Q: What does ML-HSE06 + spin-orbit coupling give for the interface of MgxZn1−xO (x = 0.25) with HgSe (substrate: In0.3125Al0.6875N(10−10)) (remark: this method failed a lab check)?
A: The band offset VBM(first layer) − VBM(second layer) is -1.0 eV.

Q: What does ML-DFT-r2SCAN give for GdLu7Mo12O48 in P1 (remark: without LO-TO splitting)?
A: The highest phonon wavenumber at q = 0 (without LO–TO splitting) is 998 cm-1.